According to ML-PBE0, HoAcO3 (C2/c) (remark: 4f levels left out) has a predicted energy band gap of 6.30 eV.
At the ML-HSE06 level, La3PtSi2 (Pnma) shows a predicted energy band gap of 0.00 eV.
At the ML-HSE06 level, Rb2U3MoO12 (C2/m) shows a predicted energy band gap of 1.89 eV.
According to ML-HSE06+D3, FrBeAsSiTe2 (P2221) has a predicted energy band gap of 1.75 eV.
At the ML-HSE06 level, K3O(PF6) (P4/mbm) shows a predicted energy band gap of 6.43 eV.
At the ML-HSE06 level, La3Al11B6C15 (Pmmm) shows a predicted energy band gap of 0.33 eV.
According to ML-HSE06, C13H7F4N (P21) has a predicted energy band gap of 4.00 eV.
According to ML-HSE06, Ca2Be9O13 (C2/m) has a predicted energy band gap of 5.43 eV.
According to ML-HSE06, Al3SbTe2Se (Cmc21) has a predicted energy band gap of 2.07 eV.
According to ML-HSE06, CsHg3Cd3GeAs3S12 (R3) has a predicted energy band gap of 2.70 eV.
At the ML-HSE06 level, TlCr(SeO4)2 (C2/m) shows a predicted energy band gap of 4.38 eV.
At the ML-HSE06 level, Na3Ag2NiF9 (P-3m1) shows a predicted energy band gap of 0.00 eV.
According to ML-HSE06, Tl6O2Se (P31m) has a predicted energy band gap of 1.20 eV.
At the ML-HSE06 level, Ba3Nb2O8 (R-3) shows a predicted energy band gap of 6.17 eV.
At the ML-HSE06 level, Sc3Al2Cu3GeSe10 (C2/c) shows a predicted energy band gap of 1.62 eV.
According to ML-HSE06, Mg3Ta6O11 (P-3m1) has a predicted energy band gap of 1.29 eV.
According to ML-HSE06, NaNbS3 (P-1) has a predicted energy band gap of 1.47 eV.
According to ML-HSE06, Cs2In2Ge7Te2Se3 (Cc) has a predicted energy band gap of 1.15 eV.
According to ML-HSE06, AuLiAl2Se4 (P-1) has a predicted energy band gap of 2.62 eV.
According to ML-HSE06, SrSi3P3O13 (P2/c) has a predicted energy band gap of 3.66 eV.
According to ML-HSE06, ordered CuHg0.5Cd0.5TeS (Fmm2) has a predicted energy band gap of 0.00 eV.
According to ML-HSE06, In5As3Se3 (Cm) has a predicted energy band gap of 0.93 eV.
At the ML-HSE06 level, RbF·H2O (C2/m) shows a predicted energy band gap of 7.35 eV.
At the ML model of an optimally tuned hybrid level, TlYTe2 (R-3m) shows a predicted energy band gap of 1.27 eV.
At the ML-HSE06 level, (ClH4)2ZnO3·H2O (Pnma) shows a predicted energy band gap of 6.29 eV.
At the ML-HSE06 level, LiH2S3 (P1) shows a predicted energy band gap of 3.17 eV.
According to an ML model of an optimally tuned hybrid with spin-orbit coupling, ordered Ba2SiSb2Se5.5S2.5 (P-1) has a predicted energy band gap of 2.55 eV.
At the ML-HSE06 level, Ge3W4S11 (P3) shows a predicted energy band gap of 1.46 eV.
According to ML-HSE06, I5Br5Cl12F2 (P-1) has a predicted energy band gap of 2.23 eV.
At the ML-HSE06 level, NaCa2ReO6 (P21/c) shows a predicted energy band gap of 3.66 eV.
According to ML-HSE06, Sc2Ti3InFe15 (I-4) has a predicted energy band gap of 0.00 eV.
At the ML-HSE06 level, Sc4PdO7 (P-1) shows a predicted energy band gap of 2.77 eV.